Surrogate-model predictions

At the ML-predicted r2SCAN+rVV10 level, P213 PdGa(110) on Fd-3m ZnAl2S4(110) (remark: this method failed a lab check: work of separation) shows a work of separation of 1.08 J/m².

According to ML-predicted r2SCAN+rVV10, LiPb(11$\bar{2}$0) (R$\bar{3}$m) grown on HfO$_{2}$(100) (Pca2$_{1}$) (remark: this method failed a lab check: work of separation) has a work of separation of 0.84 J/m².

At the ML-predicted r2SCAN+rVV10 level, Pm-3m MgAu(100) on Fm-3m PtSn2(110) shows a work of separation of 1.76 J/m².

According to ML-predicted r2SCAN+rVV10, Cmc21 MoP2(010) on Fm-3m MgS(100) (remark: this method failed a lab check: work of separation) has a work of separation of 0.4 J/m².